Task: estimate the ML-HSE06 result for the lithium vacancy (V_{Li}) in LiTiIrSi (space group F-43m, No. 216) (remark: further charges may be stable).
Answer: (+/0) charge transition level above the VBM 0.10 eV

Task: estimate the ML-r2SCAN result for CoNiPt (space group Imm2, No. 44).
Answer: plasma frequency 6.16 eV

Task: estimate the ML-r2SCAN result for Y3Co3Si8 (space group Immm, No. 71).
Answer: plasma frequency 2.58 eV

Task: estimate the ML-r2SCAN+rVV10 on a learned potential's paths result for migration of the sulfur interstitial in HgS (space group F-43m, No. 216) (path: the easiest).
Answer: migration energy 0.15 eV

Q: What does ML-HSE06 give for Ba5Sn6Ge4Te5Se20 (space group P4/mmm, No. 123)?
A: The estimated energy gap is 1.56 eV.

Q: What does ML-r2SCAN give for SrPdSn2 (space group R-3m, No. 166)?
A: The plasma frequency is 4.41 eV.

Q: What does ML-r2SCAN give for Ca2Ni4PtAs3 (space group P-4m2, No. 115)?
A: The plasma frequency is 3.83 eV.

Task: estimate the ML-r2SCAN+rVV10 result for PtTe2 monolayer on a Pb(100) electrode.
Answer: work per unit area to rigidly separate the interface 0.49 J m⁻²

Task: estimate the ML-PBEsol result for LaGe2 (space group Cmmm, No. 65).
Answer: resistivity ρ at 300 K 48 μΩ·cm

Task: estimate the ML model of a dielectric-dependent hybrid + spin-orbit coupling result for the KNbO3/LaAl0.25Sc0.75O3 heterojunction, pseudomorphic on La0.5Y0.5Sc0.75Lu0.25O3(001) (remark: this method failed a lab check).
Answer: CBO (LaAl0.25Sc0.75O3 − KNbO3) 3.32 eV

Q: What does ML-r2SCAN with hybrid band edges give for Si with an a-Al0.6Ta0.4O1.9 overlayer (remark: a learned potential made the glass; this method failed a lab check)?
A: The CBO (Al0.6Ta0.4O1.9 minus Si) is 1.02 eV.

Task: estimate the ML-r2SCAN+rVV10 with HSE06 band edges result for Te on Cd's site in Hg3CdTe4 (space group P-4m2) (remark: further charges may be stable).
Answer: (0/-) charge transition level above the VBM 0.65 eV

Task: estimate the ML-r2SCAN result for amorphous SiO2/HfO2 with a dipole layer of Ac oxide (remark: a learned potential made the glass; this method failed a lab check; the HfO2 is largely crystalline).
Answer: threshold voltage shift -0.599 V

Task: estimate the ML-HSE06 + spin-orbit coupling result for MgS0.8125Se0.1875/AlAs0.5Sb0.5 on Ge(110) (remark: this method failed a lab check).
Answer: CBO (AlAs0.5Sb0.5 − MgS0.8125Se0.1875) -0.32 eV

Task: estimate the ML-r2SCAN result for Na3GeTe3 (space group C2/c, No. 15).
Answer: electronic contribution to the dielectric constant from r2SCAN 5.97

Task: estimate the ML-r2SCAN with HSE06 band edges result for lanthanum substituting for bismuth (La_{Bi}) in Cs4MgBi2 (space group Pbca, No. 61) (in the growth that favours it most) (remark: further charges may be stable).
Answer: formation energy ΔEf with the Fermi level at the center of the bandgap 2.14 eV

Q: What does ML-r2SCAN give for Ti4AlC2Bi (space group P-6m2, No. 187)?
A: The ΔEf is -0.70 eV atom⁻¹.

Task: estimate the ML-r2SCAN+rVV10 result for Ni75Hf14Si11 amorphous alloy (remark: a learned potential made the glass).
Answer: E 130 GPa

Q: What does ML-r2SCAN+rVV10 give for Cd2MoSe4S2 (space group C2, No. 5)?
A: The effective mass of electrons is 1.15 mₑ.

Q: What does ML-r2SCAN+U and PBEsol+U give for SrMn(SeO4)2 (space group R-3)?
A: The electronic part of the relative permittivity (εel) is 3.47.

Task: estimate the ML-r2SCAN+rVV10 result for hexagonal MoS2(0001) on tetragonal Nb3B2(110), fit 2 (remark: this method failed a lab check).
Answer: interfacial work of separation 2.05 J m⁻²

Task: estimate the ML-r2SCAN+rVV10 result for MoSi2N4 monolayer on a Td-MoTe2 electrode.
Answer: work per unit area to rigidly separate the interface 0.27 J m⁻²

Q: What does ML-r2SCAN give for K6TeO6 (space group R-3, No. 148) (at 300 K)?
A: The κL (isotopically pure) is 1.86 W/m·K.

Q: What does ML-r2SCAN give for a-ZrO2 with a La3Zr overlayer (remark: a learned potential made the glass)?
A: The unrelaxed Wad is 3.82 J m⁻².